Machine-learned estimates follow: all values approximate what the named method would give, and none is a calculation or measurement. Some random noise has been added.

The value we adopt for the surrogate DFT-HSE06 binding energy (positive if they attract) (between neutral defects) of the complex formed by tantalum on a lattice site and magnesium on a lattice site in germanium (Ge) is 1.7 eV.
The value we adopt for the surrogate DFT-HSE06 pair binding energy for neutral defects (> 0 is attractive) of Ba on Si's site next to Ta on Si's site in diamond cubic Si (Fd-3m) is 3.3 eV.
The surrogate DFT-HSE06 association energy for neutral pair from neutral constituents (isolated defects minus complex) for interstitial Ni next to interstitial Ni in diamond cubic Si (Fd-3m) is 1.1 eV.
Result for a dopant-vacancy complex of composition GaP3V in diamond-cubic germanium (Fd-3m), surrogate DFT-HSE06 level, total binding energy (neutral cluster relative to all its separate neutral parts, positive if bound): 5.0 eV.
The overall cluster binding energy (all species neutral, positive when more stable than the fully separated parts) obtained with surrogate DFT-HSE06 for the vacancy-dopant cluster InSb3V in Si-I is 6.5 eV.
Method: surrogate DFT-HSE06; property: complex binding energy for neutral pair from neutral constituents (isolated defects minus complex); structure: Ag on Si's site next to Sr on Si's site in zinc-blende SiGe (F-43m, an ordered alloy); value: about 1.2 eV.
In the surrogate DFT-HSE06 description of V_Ge-Cr_Si in zinc-blende Si₀.₅Ge₀.₅ (long-range-ordered alloy), the pairing energy (neutral pair from neutral constituents, > 0 is attractive) is about 1.9 eV.
In the case of a tantalum-on-germanium substitution adjacent to a zirconium-on-silicon substitution in zinc-blende SiGe (#216, ordered alloy structure), the association energy for neutral defects (> 0 is attractive) from surrogate DFT-HSE06 is about 2.2 eV.
For the Co interstitial trapped by the vacancy-dopant cluster Se4V in diamond cubic elemental silicon (Fd-3m, #227), the surrogate DFT-HSE06 sequential binding energy (energy with which the preformed neutral cluster holds one further neutral interstitial) is 0.6 eV.
Surrogate DFT-HSE06 puts the overall cluster binding energy (all species neutral, positive when more stable than the fully separated parts) for a cluster of four Ga substituted next to a vacancy in diamond cubic silicon (Fd-3m, cubic) at 5.1 eV.
Result for the Ta-Mo pair (Ta_i–Mo_Ge) in diamond-cubic germanium, surrogate DFT-HSE06 level, binding energy of the complex (energy cost of separating the pair) for neutral pair from neutral constituents: 2.5 eV.
[surrogate DFT-HSE06] The binding energy E$_{b}$ for neutral defects (> 0 is attractive) for interstitial Mn next to interstitial O in diamond-cubic Ge (Fd-3m) is 0.66 eV.
What does surrogate DFT-HSE06 give for the cumulative binding energy of the vacancy-dopant cluster TeIn2V in diamond cubic Si (remark: all defects neutral)? about 6.36 eV.
